Values estimated by a neural network for real and hypothetical materials (not simulated directly)

Ba3IrO5 (C2/m) was studied in ML-r2SCAN, where its predicted energy band gap equals 0.17 eV. Within ML-HSE06 with spin–orbit coupling, the interface of InAs with Al0.875Ga0.125As0.0625Sb0.9375 grown on GaSb(110) (remark: this method failed a lab check) is found to have a hole barrier from the first layer into the second layer of -0.24 eV.